# Values estimated by a neural network (not simulated directly)

[an ML model of the study of adsorption in HSE06 (starting from r2SCAN+rVV10's structures)] (001)-oriented Mg13Fe15Be5 surface (Cm): E_ads of CO (HSE06) = -0.96 eV
[ML-rev-vdW-DF2] NaHf3Te6 (P-31m): formation energy = -0.85 eV per atom
[ML-r2SCAN+rVV10] a-As34Sb49Se17 (remark: a learned potential made the glass): mass per unit volume = 5.64 g/cm3
[ML-HSE06 with spin-orbit coupling where it matters, averaged at 300 K, over all directions] Mg3SSe2 (Cmcm), carriers: holes: HSE06 mean hole effective mass mh* = 0.89 mₑ